crystal & method & remark & interlayer separation energy [J/m2] \\
\hline
bilayer of YTe2Se & ML-r2SCAN+rVV10 & this method failed a lab check & 0.39 \\
bilayer of Au2Se & ML-r2SCAN+rVV10 & this method failed a lab check & 0.37 \\
bilayer Nb2CSe2 & ML-r2SCAN+rVV10 & this method failed a lab check & 0.39 \\
bilayer of SnTe2 & ML-r2SCAN+rVV10 & this method failed a lab check & 0.32 \\
bilayer AuS & ML-r2SCAN+rVV10 & this method failed a lab check & 0.38 \\
bilayer of CoFe2Te3 & ML-r2SCAN+rVV10 & this method failed a lab check & 0.33 \\
bilayer of AlSiSe3 & ML-r2SCAN+rVV10 & this method failed a lab check & 0.25 \\
bilayer of AgAlP2Se6 & ML-r2SCAN+rVV10 & this method failed a lab check & 0.26 \\